ML estimates.

Q: What does ML-r²SCAN give for Ag1 Au3 La6 Ni4 Y2 Zn4 (space group P2₁/m)?
A: The incompressibility is 68 GPa.

Task: estimate the ML-GGA-PBEsol result for B8 Zr7 (space group Fmm2).
Answer: incompressibility 188 GPa

Q: What does ML-r²SCAN give for C1 Ga1 Sn1 Ti2 (space group R3m)?
A: The incompressibility is 125 GPa.

Q: What does ML-r²SCAN give for Mg1 O12 Ru2 Sr6 (space group C2/m)?
A: The incompressibility is 125 GPa.

Q: What does ML-r²SCAN give for Hf2Ni9Zn (space group P4/mmm)?
A: The incompressibility is 197 GPa.

Task: estimate the ML-r²SCAN result for Cu3 O8 Se4 Zn9 (space group C2).
Answer: incompressibility 103 GPa

Q: What does ML-r2SCAN+U give for Ni1 O12 Pb2 Sb2 Ti3 (space group Pmn2₁)?
A: The incompressibility is 85 GPa.

Q: What does ML-r2SCAN+rVV10 give for Al8 O14 Pb1 Sr1 (space group C2/c)?
A: The incompressibility is 118 GPa.

Q: What does ML-r2SCAN+rVV10 give for Al4 Ge1 Ra2 S10 Te4 (space group R3m)?
A: The incompressibility is 29.8 GPa.

Q: What does ML-r²SCAN give for Ge3 Ni2 Zn1 (space group R3m)?
A: The incompressibility is 122 GPa.

Task: estimate the ML-GGA-PBEsol result for Ag2Ge2As2Se3O4 (space group P1).
Answer: incompressibility 21.4 GPa

Task: estimate the ML-r²SCAN result for Rb3Bi2(AsO4)3 (space group C2).
Answer: incompressibility 41.1 GPa

Q: What does ML-r2SCAN+rVV10 give for Ni27 Se20 (space group P-4)?
A: The incompressibility is 106 GPa.

Q: What does ML-r2SCAN+rVV10 give for Na2Ge2S5 (space group Pna21)?
A: The incompressibility is 22.7 GPa.

Task: estimate the ML-rev-vdW-DF2 result for P3 Si1 W1 (space group P-3m1).
Answer: incompressibility 58 GPa

Q: What does ML-r2SCAN+rVV10 give for Ag24 F48 Hf3 Zr1 (space group P4mm)?
A: The incompressibility is 73 GPa.

Q: What does ML-r²SCAN give for O4 Pa2 Te1 (space group R-3m)?
A: The incompressibility is 140 GPa.

Q: What does ML-r²SCAN give for Ga2 Mg3 S6 (space group C2)?
A: The incompressibility is 45.1 GPa.

Task: estimate the ML-r²SCAN result for Ba3Mg2Sn9 (space group Immm).
Answer: incompressibility 37.7 GPa

Task: estimate the ML-r2SCAN+U result for Ba1 Cr1 Gd1 Mn1 O6 (space group P2₁).
Answer: incompressibility 171 GPa

Q: What does ML-r2SCAN+rVV10 give for Cd1 In1 (space group P4/nmm)?
A: The incompressibility is 48.0 GPa.

Task: estimate the ML-r²SCAN result for Mn1 Sc2 Si1 Zn2 (space group P6/mmm).
Answer: incompressibility 90 GPa

Q: What does ML-r²SCAN give for Mn1 Pt5 Ta4 (space group P4/mmm)?
A: The incompressibility is 246 GPa.

Task: estimate the ML-r2SCAN+rVV10 result for Ca1 Ge1 Se3 Zn1 (space group P6₃/mmc).
Answer: incompressibility 53 GPa